{"formula": "monoclinic indium oxychloride", "sg": "#14", "case": "(100) face", "xc": "ML-r2SCAN+rVV10", "E_vac − E_VBM [eV]": 8.05}
{"formula": "Ta(110) on a Ta3N5(110) (pseudobrookite type) substrate", "xc": "ML-r2SCAN+rVV10 with HSE06 band edges", "n-type Schottky barrier height [eV]": 0.28}
{"formula": "Sr2Nb2O7", "sg": "C2/m", "case": "(110) surface", "xc": "ML-r2SCAN meta-GGA", "E_vac − E_VBM [eV]": 6.37}
{"formula": "amorphous Hf93Mg5B2 oxide", "xc": "ML-r2SCAN+rVV10", "remark": "a learned potential made the glass", "modulus of elasticity [GPa]": 150}
{"formula": "trigonal AlIr2ReY4CaH24", "sg": "#156", "case": "(11-20) face", "xc": "ML-r2SCAN meta-GGA", "E_vac − E_VBM [eV]": 4.46}
{"formula": "Rb3V3H4NCl15", "sg": "C2/m", "xc": "ML-r2SCAN+U+rVV10", "hole effective mass [m_e]": 13.6}
{"formula": "AlGaN2(000-1) covered by Ca", "xc": "ML-r2SCAN meta-GGA", "interface energy [J/m²]": -0.05}
{"formula": "orthorhombic Al5Au2Sr", "sg": "#71", "case": "(110) face", "xc": "ML-r2SCAN meta-GGA", "work function [eV]": 3.29}
{"formula": "Fm-3m SrO(100) on top of Cmc2_1 Bi2GeO5(100)", "xc": "ML-r2SCAN+rVV10 with HSE06 band edges", "Ev(film) - Ev(substrate) [eV]": 0.32}
{"formula": "Y3Al3V24Ga18Ru2", "sg": "P4/mmm", "xc": "ML-r2SCAN meta-GGA", "estimated bandgap [eV]": 0.00}
{"formula": "PdCoO2 on SiGe(110)", "xc": "ML-r2SCAN with HSE06 band edges", "remark": "this method failed a lab check", "n-type Schottky barrier height [eV]": 0.39}
{"formula": "Zn3V2O8", "sg": "Cmce", "case": "Zn migration by the vacancy mechanism, charge: 2, path: the easiest", "xc": "ML-r2SCAN on a learned potential's paths", "migration barrier [eV]": 0.78}